Calculated results with some random noise added

Calculations on Mn interstitial, q = +2 in In2O3 in Ia-3 (bixbyite, unpaired electrons: 5) with approximate r2SCAN yield a migration barrier (in all three dimensions) of 0.84 eV.